NaMgCdGaSe$_4$ (P-1, No. 2); ML-HSE06; estimated band gap: 2.6 eV
AlAsSb (Sb content 62.5%)/In$_{0.625}$Ga$_{0.375}$As$_{0.625}$Sb$_{0.375}$ grown on GaSb(001); ML-HSE06 + SOC (remark: this method failed a lab check); valence band lineup (AlAs$_{0.375}$Sb$_{0.625}$ measured from In$_{0.625}$Ga$_{0.375}$As$_{0.625}$Sb$_{0.375}$): -0.3 eV
TaO(VO4) (Pna21); ML-r²SCAN; average electron effective mass: 0.9 mₑ
FeSeF$_7$ (C2/c, No. 15); ML-r2SCAN+U (remark: without LO-TO splitting); top zone-centre optical mode: 669 cm^-1
Sn$_4$AgTe$_2$Se (P2/m, No. 10); ML-r2SCAN+rVV10; plasma frequency ω$_p$: 4.6 eV
amorphous In13Ga11Se76; ML-r2SCAN with HSE06's shift (remark: a learned potential made the glass; this method failed a lab check); estimated optical band gap (Tauc): 1.3 eV
Re(0001) on Li2CO3(001) (zabuyelite structure); ML-r2SCAN+rVV10 (remark: this method failed a lab check); work of separation: 0.5 J/m²
Na$_2$Nd$_2$TbTe$_2$Se$_3$ (R3m, No. 160); ML-r²SCAN; bulk modulus: 42 GPa
SrO$_2$ (001) on MgB$_7$ (001); ML-r2SCAN+rVV10 (remark: this method failed a lab check); work of separation: 4.2 J/m²
Y$_6$Pt$_2$Ni (C2/m, No. 12); ML-r²SCAN; formation enthalpy: -0.7 eV/atom
La$_{10}$C$_5$Se$_2$S$_3$ (Cmmm, No. 65); ML-HSE06; estimated band gap: 0.0 eV
Zr$_2$AsSe$_2$ (R-3m, No. 166); ML-HSE06; estimated band gap: 0.0 eV
SrCoF$_4$ (Ama2, No. 40); ML-r2SCAN+U+rVV10; estimated band gap: 4.0 eV
Ga$_4$GeSiTe$_2$ (I-42m, No. 121); ML-HSE06; estimated band gap: 1.2 eV
DyRhCu (Imma, No. 74); ML-PBEsol + SOC; room-temperature resistivity: 26 μΩ-cm
Sb (0001)/1L ZrNCl junction; ML-r2SCAN+rVV10 with HSE06 band edges (remark: this method failed a lab check); φ$_{Bn}$: 0.2 eV